Estimated by a model fitted to DFT

## PrB6(111) on Ni3Sn4(100)
ML-predicted r2SCAN+rVV10 results
work per unit area to separate the interface into two free surfaces: 2.1 J/m2

## YAg(111) on Na(111)
ML-predicted r2SCAN+rVV10 results
work per unit area to separate the interface into two free surfaces: 1.2 J/m2

## RuSi(110) on Ba2ZnAs2(010)
ML-predicted r2SCAN+rVV10 results
work per unit area to separate the interface into two free surfaces: 1.2 J/m2

## Au(100) on TiGa3(001)
ML-predicted r2SCAN+rVV10 results
work per unit area to separate the interface into two free surfaces: 2.9 J/m2

## film of Al(001) on Ta-terminated Ta2N(10−11)
ML-predicted r2SCAN+rVV10 results
remark: this method has passed no lab check, and failed one on pairs that react
reversible work per unit area to separate the interface into two free surfaces: 3.9 J/m2

## Y(0001) on WSi2(101) (molybdenum disilicide structure)
ML-predicted r2SCAN+rVV10 results
remark: this method has passed no lab check, and failed one on pairs that react
reversible work per unit area to separate the interface into two free surfaces: 3.4 J/m2

## Fd-3m ZnGa2O4(100) on Pnma SrSnO3(010)
ML-predicted r2SCAN+rVV10 results
work per unit area to separate the interface into two free surfaces: 2.1 J/m2

## TiGa3(112) on NiSi(001)
ML-predicted r2SCAN+rVV10 results
work per unit area to separate the interface into two free surfaces: 2.7 J/m2

## NbIr3(100) on HfSe2(0001)
ML-predicted r2SCAN+rVV10 results
remark: this method failed a lab check: work of separation
work per unit area to separate the interface into two free surfaces: 1.4 J/m2

## film of TiN(001) on Ti-terminated CaTiO3(010)
ML-predicted r2SCAN+rVV10 results
remark: this method failed a lab check: a work of adhesion's change between two substrates
reversible work per unit area to separate the interface into two free surfaces: 2.1 J/m2

## TbTe(100) on NbB2(10-11)
ML-predicted r2SCAN+rVV10 results
work per unit area to separate the interface into two free surfaces: 1.5 J/m2

## TiN(100) on RbF(100)
ML-predicted r2SCAN+rVV10 results
remark: this method failed a lab check: work of separation
work per unit area to separate the interface into two free surfaces: 0.4 J/m2

## film of AgMg(110) on Ta-terminated tungsten carbide-structured TaN(10−11)
ML-predicted r2SCAN+rVV10 results
remark: this method has passed no lab check, and failed one on pairs that react
reversible work per unit area to separate the interface into two free surfaces: 2.8 J/m2

## Cd(0001) on PbSb2O6(11-20)
ML-predicted r2SCAN+rVV10 results
remark: this method failed a lab check: work of separation
work per unit area to separate the interface into two free surfaces: 1.1 J/m2

## YSi(010) on Mo2C(101)
ML-predicted r2SCAN+rVV10 results
work per unit area to separate the interface into two free surfaces: 2.6 J/m2

## hexagonal NbN(10-12) on Mg2SiO4(100)
ML-predicted r2SCAN+rVV10 results
remark: this method failed a lab check: work of separation
work per unit area to separate the interface into two free surfaces: 1.9 J/m2

## As(0001) on TiAl(001)
ML-predicted r2SCAN+rVV10 results
work per unit area to separate the interface into two free surfaces: 2.9 J/m2

## Ti2N(110) on TiC(100)
ML-predicted r2SCAN+rVV10 results
work per unit area to separate the interface into two free surfaces: 3.7 J/m2

## SrCN2(01-12) on AgLaOS(001)
ML-predicted r2SCAN+rVV10 results
work per unit area to separate the interface into two free surfaces: 0.8 J/m2

## Pnma SrCaSn(100) on Pa-3 MgTe2(100)
ML-predicted r2SCAN+rVV10 results
work per unit area to separate the interface into two free surfaces: 2 J/m2

## Zr5Ge3(0001) on NiTe2(0001)
ML-predicted r2SCAN+rVV10 results
work per unit area to separate the interface into two free surfaces: 2.5 J/m2

## NbTe2(20-1) on hexagonal Co(0001)
ML-predicted r2SCAN+rVV10 results
work per unit area to separate the interface into two free surfaces: 1.4 J/m2

## KLaS2(10-11) on Bi4Te3(10-14)
ML-predicted r2SCAN+rVV10 results
work per unit area to separate the interface into two free surfaces: 0.5 J/m2

## SrTl(100) on KMgF3(100)
ML-predicted r2SCAN+rVV10 results
remark: this method failed a lab check: work of separation
work per unit area to separate the interface into two free surfaces: 1.1 J/m2